Machine-learning estimates, not calculations

- orthorhombic Nb$_{3}$B$_{4}$(001)/orthorhombic BaPd(010) interface: ML-estimated r2SCAN+rVV10 work of separation per unit area 2 J m-2
- cobalt aluminide (110) coating on corundum-type indium oxide (01−12): ML-estimated r2SCAN+rVV10 (remark: this method failed a lab check: a work of adhesion's change between two substrates) interface separation energy 2.1 J m-2
- F-43m ThNiSn(110) on P4mm BaTiO3(110): ML-estimated r2SCAN+rVV10 work of separation per unit area 1.7 J m-2
- Immm V3B4(001) on P63mc InN(10-10): ML-estimated r2SCAN+rVV10 (remark: this method failed a lab check: work of separation) work of separation per unit area 3.2 J m-2
- cubic PtIn$_{2}$(110)/cubic LaZn(110) interface: ML-estimated r2SCAN+rVV10 work of separation per unit area 2.1 J m-2
- cubic ScRh$_{3}$(100)/tetragonal copper aluminum ditelluride (001) interface: ML-estimated r2SCAN+rVV10 (remark: this method failed a lab check: work of separation) work of separation per unit area 2.7 J m-2
- tetragonal titanium trialuminide (001)/cubic LaMg(110) interface: ML-estimated r2SCAN+rVV10 work of separation per unit area 2.5 J m-2
- cubic neodymium hexaboride (111)/cubic praseodymium hexaboride (111) interface: ML-estimated r2SCAN+rVV10 work of separation per unit area 2.9 J m-2
- cubic Mo$_{3}$Ge(111)/tetragonal molybdenum disilicide (110) interface: ML-estimated r2SCAN+rVV10 work of separation per unit area 4.1 J m-2
- cubic trinickel silicide (100)/cubic Ca$_{3}$PN(100) interface: ML-estimated r2SCAN+rVV10 (remark: this method failed a lab check: work of separation) work of separation per unit area 2.2 J m-2
- cubic zinc selenide (110)/tetragonal K$_{2}$HgO$_{2}$(001) interface: ML-estimated r2SCAN+rVV10 work of separation per unit area 0.2 J m-2
- cubic sodium telluride (110)/rhombohedral manganese titanate (10-14) interface: ML-estimated r2SCAN+rVV10 work of separation per unit area 0.9 J m-2